At the ML-r2SCAN+U level, MgMn2Sc2O8 (space group P-1) (300 K) shows an isotopically pure κ_ph of 10.2 W/m-K.
According to ML-r2SCAN with HSE06's shift, melt-quenched amorphous MgPTiOx (Mg:P:Ti = 50:33:17) (remark: a learned potential made the glass; this method failed a lab check) has an estimated Tauc gap energy E_T of 4.42 eV.